These calculated values have been blurred a little, so none is exact.

Our approximate r2SCAN meta-GGA estimate of the interfacial segregation energy relative to bulk Si$_{0.25}$Ge$_{0.75}$ for substitutional Sb on Ge or Si sites at the Ge/Si$_{0.25}$Ge$_{0.75}$(001) interface (impurity sheet density 0.79×10¹⁴ cm⁻²) (remark: the alloy is an ordered stand-in) is 0.01 eV.
We report the approximate r2SCAN meta-GGA energy difference ΔE (Ga site in the 2nd In$_{0.5}$Ga$_{0.5}$As atomic plane minus main interfacial site) for Fe in place of Ga or In at the interface of In0.5Ga0.5As on InP(001) (1.43×10¹⁴ per cm²) as 0.06 eV.
The value we adopt for the approximate HSE06 hybrid DFT E$_b$ (neutral defects, positive if bound) of F incorporated on the O sublattice neighboring N incorporated on the O sublattice in InGaZnO$_4$ (#10, ordered alloy) is 0.95 eV.
Note on Pb in place of Ge or Si at the interface of Ge on Si0.25Ge0.75(001) (1.59×10¹⁴ per cm²) (remark: the alloy is an ordered stand-in): site energy w.r.t. the main interface site (substitutional, 1st Ge atomic layer) with approximate HSE06 hybrid DFT is 0.1 eV.
Approximate HSE06 (Ansatz, on a learned potential's structure, coarse mesh) puts the GB segregation energy E$_{seg}$ per defect for a Σ13(510) CSL boundary in Mo with solute C placed interstitially at site no. 1 at -2.78 eV.
For diffusion of interstitial Ni in zircon-type ZrSiO$_4$ (neutral), approximate HSE06 hybrid DFT gives the migration energy along [0 0 1] as 0.23 eV.
At the approximate r2SCAN meta-GGA level, the migration energy along [0 0 1] for diffusion of interstitial Ti in zircon-type HfSiO$_4$ (+2 charge state, unpaired electrons: 2) is about 0.2 eV.
For the ΔE$_c$ (GaAs relative to Ge) for the GaAs-on-Ge(001) heterojunction, the approximate r2SCAN meta-GGA value is about -0.07 eV.
Modelling the Sc-on-Al or Sc-on-Ga substitutional defect at the interface of AlAs on (001) GaAs (impurity sheet density 1.56×10¹⁴ cm⁻²) with approximate r2SCAN meta-GGA, one finds that the interfacial segregation energy relative to bulk AlAs is about 0.08 eV.
For a system consisting of Al incorporated on the B sublattice neighboring Si incorporated on the B sublattice in hexagonal BN, the approximate HSE06 hybrid DFT E$_b$ (neutral defects, positive if bound) is about -0.1 eV.
